Output of a DFT surrogate for materials that may not exist (not simulated directly):

MoSi2 contact on β-Ga2O3(-201) | ML-r²SCAN | interface energy: 0.07 J/m²
V2Ga5 contact on SiGe(001) | ML-r²SCAN | interface energy: 1.06 J/m²
RhAs on β-Ga2O3(001) | ML-r²SCAN | interface energy: 1.62 J/m²
Pt3Pb contact on AlAs(001) | ML-r²SCAN | interface energy: -0.73 J/m²
YZn12 contact on GaN(0001) | ML-r²SCAN | interface energy: 1.28 J/m²
LaRu2 contact on 4H-SiC(0001) | ML-r²SCAN | interface energy: 0.72 J/m²
Nb3Au contact on AlGaN2(0001) | ML-r²SCAN | interface energy: 0.68 J/m²
TiRu on Ge(111) | ML-r²SCAN | interface energy: 1.07 J/m²
Ca contact on β-Ga2O3(001) | ML-r²SCAN | interface energy: -5.75 J/m²
Ni2Ga3 contact on Ga2AsSb(001) | ML-r²SCAN | interface energy: 1.01 J/m²
MnSi contact on AlGaN2(10-10) | ML-r²SCAN | interface energy: 2.76 J/m²
AuCu on 4H-SiC(0001) | ML-r²SCAN | interface energy: 1.59 J/m²
PtSn4 on CdSe(000-1) | ML-r²SCAN | interface energy: 0.47 J/m²
Ti3Pt contact on Ge(111) | ML-r²SCAN | interface energy: 0.14 J/m²
TaB contact on CdSe(000-1) | ML-r²SCAN | interface energy: 1.60 J/m²
ZrCr2 contact on AlN(000-1) | ML-r²SCAN | interface energy: 1.74 J/m²
Au3Cu on BP(110) | ML-r²SCAN | interface energy: 1.62 J/m²
YPt3 on BAs(001) | ML-r²SCAN | interface energy: 0.40 J/m²
PdSn4 contact on Ge(001) | ML-r²SCAN | interface energy: 0.61 J/m²
ScGa2 contact on AlGaN2(000-1) | ML-r²SCAN | interface energy: 0.56 J/m²
LaRh2 on 6H-SiC(0001) | ML-r²SCAN | interface energy: 0.91 J/m²
HfSi2 contact on InGaAs2(001) | ML-r²SCAN | interface energy: 0.06 J/m²
LaPt2 on diamond(111) | ML-r²SCAN | interface energy: 3.75 J/m²
Sc3RuC4 contact on AlGaSb2(001) | ML-r²SCAN | interface energy: 0.09 J/m²